amorphous 51.2SnO2·32.6ZrO2·16.3Ga2O3
functional: ML-DFT (r2SCAN)
remark: a learned potential made the glass
low-frequency dielectric constant: 15.6

junction between InAs and Ga0.75In0.25As, (001) orientation, at the in-plane lattice constant of GaSb
functional: ML-HSE06 with spin–orbit coupling
remark: this method failed a lab check
barrier height for holes going from InAs to In0.25Ga0.75As: -0.25 eV

face-centered cubic elemental silver, single cobalt impurity atom
functional: ML-DFT (r2SCAN)
E_sol relative to the pure solute element: 1.19 eV

NiSi (210) covered by Sb (0001)
functional: ML-r2SCAN+rVV10
remark: this method failed a lab check
work of separation: 1.09 J m-2

junction between Al0.1875In0.8125P and Cd0.625Zn0.375Se, (001) orientation, at the in-plane lattice constant of InAs
functional: ML-HSE06 with spin–orbit coupling
remark: this method failed a lab check
barrier height for electrons going from In0.8125Al0.1875P to Zn0.375Cd0.625Se: -0.27 eV

rhombohedral AsLaSeZn [R-3m], temperature: 300
functional: ML-r2SCAN+rVV10
lattice contribution to the thermal conductivity at 300 K (directional average, single isotope per element, r2SCAN + BTE): 3.04 W/(m K)

Ruddlesden–Popper Nd2O5S2Ti2, vacant sulfur site
functional: ML-r2SCAN with HSE06 band edges
remark: further charges may be stable; 4f levels left out
trap level E_t − E_v (+/0): 2.00 eV

orthorhombic CuNb4Th [Cmcm]
functional: ML-DFT (r2SCAN)
compression modulus: 130 GPa

tetragonal O48PdSn15Zn16 (101) [I4/mmm], from the bulk band edges
functional: ML-hybrid DFT (HSE06)
ionization potential (IP): 7.58 eV

tetragonal Cs3I5Zn [I4/mcm]
functional: ML-hybrid DFT (HSE06)
predicted band gap: 4.20 eV

Hf2OsZn [Fm-3m]
functional: ML-DFT-PBEsol
modulus of rigidity: 62 GPa

monoclinic Ba24Mg7O32Se [C2/m]
functional: ML-PBE0
formation energy: -2.52 eV/atom

amorphous In63Zn26Hf8Sn3 oxide
functional: ML-DFT (r2SCAN)
remark: a learned potential made the glass
low-frequency dielectric constant: 16.1

orthorhombic CuO3P (100) [P212121]
functional: ML-DFT (r2SCAN)
E_surf: 0.36 J m-2

orthorhombic AuYZn2 [Cmcm]
functional: ML-r2SCAN, quasi-harmonic to first order
mean linear thermal expansion coefficient at 300 K from r2SCAN: 16.1 ppm/°C

amorphous 40ZnO·32.8GeO2·24.6HfO2·2.6In2O3
functional: ML-r2SCAN+rVV10
remark: a learned potential made the glass
material density: 6.30 g/cc

amorphous S18As28Se54
functional: ML-r2SCAN+D3
remark: a learned potential made the glass
predicted electronic band gap ignoring tail states: 1.77 eV

hexagonal Ca4O19Sb6 [P-6m2]
functional: ML-DFT (r2SCAN)
electron band mass: 0.39 m0

tetragonal Ge2K2Se6Zn [I4/mcm], absolute temperature 300 K
functional: ML-r2SCAN+rVV10
lattice thermal conductivity κ_pure of isotopically pure material: 1.11 W/(m K)

tetragonal CoFeNi [I4mm], Co/Ni site exchange, charge: 0
functional: ML-DFT (r2SCAN)
formation energy of a close antisite pair: 0.00 eV

MoSi2 (101) covered by Cu (111)
functional: ML-r2SCAN+rVV10
remark: this method failed a lab check
work of separation: 3.39 J m-2

monoclinic AsCaHO3 [P21/c], absolute temperature 300 K
functional: ML-DFT (r2SCAN)
lattice thermal conductivity κ_pure of isotopically pure material: 2.93 W/(m K)

rhombohedral AlLa4Si [R3m], La/Al site exchange, charge: 0
functional: ML-DFT (r2SCAN)
formation energy of a close antisite pair: 1.54 eV

BiPO4 [R3]
functional: ML-hybrid DFT (HSE06)
clamped-ion dielectric permittivity ε(∞): 3.66

rhombohedral MgNi2O12Sc2SnY2 [R3]
functional: ML-r2SCAN and HSE06
clamped-ion dielectric permittivity ε(∞): 5.30

SiO2 (110) [I-42d] covered by monoclinic HgCdO2 (11-1)
functional: ML-r2SCAN+rVV10
remark: this method failed a lab check
work of separation: 1.77 J m-2

amorphous Ca55P45 oxide
functional: ML-DFT (r2SCAN)
remark: a learned potential made the glass
low-frequency dielectric constant: 9.1

C12H9InO6 [Pmc21], neutral In vacancy, In-rich
functional: ML-r2SCAN+rVV10
energy of formation: 6.09 eV

monoclinic ordered Sb0.5P1.5Al [Cc]
functional: ML-DFT (r2SCAN)
lattice contribution to the thermal conductivity at 300 K (directional average, single isotope per element, r2SCAN + BTE): 16.2 W/(m K)

tetragonal titanyl nitrate [P-421m]
functional: ML-r2SCAN+rVV10
formation energy: -1.12 eV/atom

amorphous P2O5
functional: ML-r2SCAN with HSE06's shift
remark: a learned potential made the glass; this method failed a lab check
predicted Tauc bandgap E_g: 7.15 eV

Ne2Si3Te9Au6 [I-4], Au on Te's site
functional: ML-DD-RSH-CAM
remark: further charges may be stable
trap level E_t − E_v (0/-): 0.54 eV